{"formula": "cubic TlFeCr₄O₈", "sg": "F4̄3m, #216", "xc": "ML-r2SCAN", "remark": "without LO-TO splitting", "ω_max(Γ) [cm⁻¹]": 690}